Estimates from a network trained on simulations for known or invented materials:

ML-r²SCAN+rVV10 run on Rb2IF(H2O) (2L) (remark: this method failed a lab check) finished: work of adhesion (Wad) = 0.414 J m-2
ML-r²SCAN+rVV10 run on bilayer MgCl2 (group 164) (remark: this method failed a lab check) finished: work of adhesion (Wad) = 0.168 J m-2
ML-r²SCAN+rVV10 run on HfSeTe (2L) (remark: this method failed a lab check) finished: work of adhesion (Wad) = 0.292 J m-2
ML-r²SCAN+rVV10 run on CaGa2N2H10 (2L) (remark: this method failed a lab check) finished: work of adhesion (Wad) = 0.303 J m-2
ML-r²SCAN+rVV10 run on bilayer SnPO3F (remark: this method failed a lab check) finished: work of adhesion (Wad) = 0.312 J m-2
ML-r²SCAN+rVV10 run on Fe2SeS (2L) (remark: this method failed a lab check) finished: work of adhesion (Wad) = 0.326 J m-2
ML-r²SCAN+rVV10 run on ZrTaSe4 (2L) (remark: this method failed a lab check) finished: work of adhesion (Wad) = 0.333 J m-2
ML-r²SCAN+rVV10 run on TiGeTe (2L) (remark: this method failed a lab check) finished: work of adhesion (Wad) = 0.462 J m-2
ML-r²SCAN+rVV10 run on bilayer In2S5 (remark: this method failed a lab check) finished: work of adhesion (Wad) = 0.380 J m-2
ML-r²SCAN+rVV10 run on bilayer YTe3 (remark: this method failed a lab check) finished: work of adhesion (Wad) = 0.380 J m-2
ML-r²SCAN+rVV10 run on bilayer MoCu2S4 (remark: this method failed a lab check) finished: work of adhesion (Wad) = 0.282 J m-2
ML-r²SCAN+rVV10 run on bilayer SnO2 (remark: this method failed a lab check) finished: work of adhesion (Wad) = 0.380 J m-2
ML-r²SCAN+rVV10 run on VGeTe3 (2L) (remark: this method failed a lab check) finished: work of adhesion (Wad) = 0.299 J m-2
ML-r²SCAN+rVV10 run on bilayer GeAsSe (remark: this method failed a lab check) finished: work of adhesion (Wad) = 0.272 J m-2
ML-r²SCAN+rVV10 run on bilayer ZrI2 (remark: this method failed a lab check) finished: work of adhesion (Wad) = 0.250 J m-2
ML-r²SCAN+rVV10 run on BiSbS3 (2L) (remark: this method failed a lab check) finished: work of adhesion (Wad) = 0.276 J m-2
ML-r²SCAN+rVV10 run on V2Te (2L) (remark: this method failed a lab check) finished: work of adhesion (Wad) = 0.424 J m-2
ML-r²SCAN+rVV10 run on bilayer AgAsTi2Se6 (remark: this method failed a lab check) finished: work of adhesion (Wad) = 0.336 J m-2
ML-r²SCAN+rVV10 run on YTe2S (2L) (remark: this method failed a lab check) finished: work of adhesion (Wad) = 0.390 J m-2
ML-r²SCAN+rVV10 run on MoBr3 (2L) (remark: this method failed a lab check) finished: work of adhesion (Wad) = 0.212 J m-2
ML-r²SCAN+rVV10 run on AgGa3NH4I (2L) (remark: this method failed a lab check) finished: work of adhesion (Wad) = 0.296 J m-2
ML-r²SCAN+rVV10 run on TiOCl (2L) (remark: this method failed a lab check) finished: work of adhesion (Wad) = 0.223 J m-2
ML-r²SCAN+rVV10 run on bilayer BiS2 (remark: this method failed a lab check) finished: work of adhesion (Wad) = 0.374 J m-2
ML-r²SCAN+rVV10 run on NbS3 (2L) (remark: this method failed a lab check) finished: work of adhesion (Wad) = 0.337 J m-2
ML-r²SCAN+rVV10 run on AgBiP2Se6 (2L) (remark: this method failed a lab check) finished: work of adhesion (Wad) = 0.262 J m-2
ML-r²SCAN+rVV10 run on bilayer AlGeS3 (remark: this method failed a lab check) finished: work of adhesion (Wad) = 0.250 J m-2
ML-r²SCAN+rVV10 run on SiAs2Se4 (2L) (remark: this method failed a lab check) finished: work of adhesion (Wad) = 0.317 J m-2
ML-r²SCAN+rVV10 run on AgAlP2Se6 (2L) (remark: this method failed a lab check) finished: work of adhesion (Wad) = 0.257 J m-2
ML-r²SCAN+rVV10 run on bilayer Mg2Fe2S5 (remark: this method failed a lab check) finished: work of adhesion (Wad) = 0.310 J m-2
ML-r²SCAN+rVV10 run on bilayer InSiTe3 (remark: this method failed a lab check) finished: work of adhesion (Wad) = 0.260 J m-2
ML-r²SCAN+rVV10 run on AlSiSe3 (2L) (remark: this method failed a lab check) finished: work of adhesion (Wad) = 0.246 J m-2
ML-r²SCAN+rVV10 run on bilayer Td-MoHf2 (remark: this method failed a lab check) finished: work of adhesion (Wad) = 0.400 J m-2